* LiSc2V4Cu2Pt (P2_1/c): ML-r²SCAN elastic constant (C13) 70 GPa
* CuAu3Ga2 (P6_3/mmc): ML-r²SCAN daylight through a 10 nm film 20.8 %
* AgGeNbO5 (C2/c): ML-HSE06 predicted least direct gap with spin-orbit coupling 3.34 eV
* C12H10Br2GaCl2O6 (P2_1/c): ML-r2SCAN+rVV10 hole mass (along c) 4.1 m_e